ML-r2SCAN+rVV10 on a learned potential's paths predicts that Lu migration by the vacancy mechanism in LuScTe6 (Fd-3m) (path: the easiest) has a migration barrier of 1.36 eV.